Values estimated by a neural network for known or invented materials (not calculations).

## monoclinic Nd3WN4 (C2/c)
ML-r2SCAN results
shear modulus of elasticity: 88 GPa

## cubic Hf7UTa2N10 (Pm-3m)
ML-r2SCAN results
bulk modulus B0: 287 GPa

## MgO (F-43m), neutral O vacancy, O-rich
ML-r2SCAN results
defect formation energy: 6.81 eV

## MoIr3/Ge(001)
ML-r2SCAN results
interfacial energy σ: 1.01 J/m2

## trigonal YHo2NbV2C6 (P3)
ML-r2SCAN results
bulk modulus B0: 189 GPa

## Cs3Rb2ReO6 (C2/m)
ML-r2SCAN results
formation energy per atom: -1.77 eV atom⁻¹

## Lu3TiNiSn3Te7 (Pnma)
ML-r2SCAN results
remark: without LO-TO splitting
highest Γ-point phonon frequency: 207 cm⁻¹

## a-SnO2-SiO2-In2O3 (29.6 mol% SiO2 and 5.8 mol% In2O3, balance SnO2)
ML-r2SCAN+rVV10 results
remark: a learned potential made the glass
mass density (ρ): 5.37 g cm⁻³

## Sc(0001) on top of TaB(101)
ML-r2SCAN+rVV10 results
remark: this method failed a lab check
work of separation (WoS): 4.00 J/m2

## Mo(110) on RuB2(110) (ruthenium diboride structure)
ML-r2SCAN+rVV10 results
remark: this method failed a lab check
work of separation (WoS): 4.99 J/m2

## tetragonal Rb3SbSe4 (I-42m), (001) surface plane, from the bulk band edges
ML-HSE06 results
valence band maximum below the vacuum level: 5.13 eV

## tetragonal BeSrSn2As4 (I-42m)
ML-r2SCAN results
predicted E_gap: 0.00 eV

## CaPt2Al4 (Pnma)
ML-r2SCAN results
unscreened plasma frequency: 4.41 eV

## Be4S3Se (P-4m2), interstitial Be
ML-HSE06 results
remark: further charges may be stable
ε(+1/0) − Ev: 2.94 eV

## Ag2SeO3 (C2/m)
ML-r2SCAN+rVV10 results
hole effective mass mh*: 2.45 m₀

## monoclinic Cs2RbGdF6 (P21/c)
ML-r2SCAN results
hole effective mass mh*: 21.9 m₀

## P42/mnm CrO2(110) on Fm-3m NaCl(100), fit 2
ML-r2SCAN+rVV10 results
remark: this method failed a lab check
work of interfacial separation: 0.44 J/m2

## orthorhombic Cd6Ag2AsPS12 (Cmm2), H at an interstitial site, at the chemical potential limit most favorable to the defect
ML-r2SCAN with HSE06 band edges results
remark: further charges may be stable
formation energy ΔEf with the Fermi level at the center of the bandgap: 1.13 eV

## cubic Ca4Mg4GaAu3 (Pm-3n), neutral vacancy on the Ca sublattice, under calcium-rich conditions
ML-r2SCAN results
defect formation energy: 1.81 eV

## amorphous Ge22Ti10Se68
ML-r2SCAN with HSE06's shift results
remark: a learned potential made the glass; this method failed a lab check
predicted Tauc gap: 1.63 eV

## W2Si (I4/mcm), Si and W on each other's sites, charge: 0
ML-r2SCAN results
defect formation energy E_form of a closely spaced antisite pair: 3.14 eV

## CaCO3·6H2O (C2/c)
ML-r2SCAN+rVV10 results
me*: 0.59 m₀

## hexagonal Ca2ScZn6CrS11 (P63/mmc), (0001) surface plane
ML-r2SCAN+rVV10 results
valence band maximum below the vacuum level: 5.56 eV

## tetragonal CaHfZr2N2O11 (I-42m)
ML-r2SCAN results
ε(0): 18.4